Estimates, from a fitted model

For each compound: ML-estimated conduction-band effective mass [m₀]; ML-estimated band gap [electron-volts]; ML-estimated shear modulus [GPa]
TiCr6Cd3Se14 = 0.475 0.96 26.6
Tl2Mn3TiO9 = 0.99 1.72 53
Tl2S3 = 0.391 1.67 10.0
Zn2Ge = 0.140 0.71 36.2
CoSb2.996Se0.004 = 0.497 0.26 62
InK3S3 = 0.367 3.10 9.7
GeSb = 0.199 0.63 23.7
ZnB2Se4 = 0.64 3.06 40.0